## Zn2CuB2Ir4 (space group Pmmm, no. 47)
ML-r²SCAN results
absorptive part of the interband relative permittivity at 0.5 eV: 44.3

## Au3Sn (space group Cmcm)
ML-r²SCAN results
absorptive part of the interband relative permittivity at 0.5 eV: 84

## Pt25Ni4V3Nb2 (space group Pmma, no. 51)
ML-r²SCAN results
absorptive part of the interband relative permittivity at 0.5 eV: 128

## Pd10SnMn12Y (space group R-3m, no. 166)
ML-r²SCAN results
absorptive part of the interband relative permittivity at 0.5 eV: 77

## Pt2Sn10Ni3La3Sr2 (space group Cmc2_1, no. 36)
ML-r²SCAN results
absorptive part of the interband relative permittivity at 0.5 eV: 59

## Na3Sr2YbTe3 (space group P2/m)
ML-r2SCAN+rVV10 results
absorptive part of the interband relative permittivity at 0.5 eV: 4.6

## In6Zn3Mg2Y (space group Cmmm, no. 65)
ML-r²SCAN results
absorptive part of the interband relative permittivity at 0.5 eV: 139

## Ir2RhTiSr (space group I-4m2, no. 119)
ML-r²SCAN results
absorptive part of the interband relative permittivity at 0.5 eV: 40.7

## Pd2RhTe4 (space group C2/m)
ML-r²SCAN results
absorptive part of the interband relative permittivity at 0.5 eV: 83

## GaV5K3 (space group Imma, no. 74)
ML-r²SCAN results
absorptive part of the interband relative permittivity at 0.5 eV: 28.5

## Au5Pt2Y4 (space group P2/m, no. 10)
ML-r²SCAN results
absorptive part of the interband relative permittivity at 0.5 eV: 80

## Gd2CaTi (space group I4/mmm, no. 139)
ML-r²SCAN results
absorptive part of the interband relative permittivity at 0.5 eV: 50

## Ni3Al6Te4S8 (space group Fd-3m, no. 227)
ML-r²SCAN results
absorptive part of the interband relative permittivity at 0.5 eV: 15.7

## Ru3PuN (space group Pc, no. 7)
ML-r²SCAN results
absorptive part of the interband relative permittivity at 0.5 eV: 77

## Sc8Te4Se3S (space group Pmmm)
ML-r²SCAN results
absorptive part of the interband relative permittivity at 0.5 eV: 42.3

## Ag2PdTa2 (space group C2/m, no. 12)
ML-r²SCAN results
absorptive part of the interband relative permittivity at 0.5 eV: 65